Surrogate-model predictions

## AlN (aluminium nitride), complex formed by aluminum-site manganese and aluminum-site silicon
estimated hybrid DFT (HSE06) results
binding energy (positive if they attract) (between neutral defects): 3.98 eV

## SiC in F-43m, N migration by the vacancy mechanism, 3C, on Si's site, paired with a vacancy of Si, charge +2
ML-estimated DFT (r2SCAN) results
migration barrier: 6.62 eV

## o-hafnium(IV) oxide in No. 29, complex formed by a fluorine interstitial and a potassium interstitial
ML-estimated hybrid DFT (HSE06) results
binding energy (positive if they attract) (Fermi level at mid-gap): 0.57 eV

## GeO₂ (germanium(IV) oxide) in No. 136, diffusion of interstitial iodine, rutile, singly negative
ML-estimated DFT (r2SCAN) results
migration barrier: 0.96 eV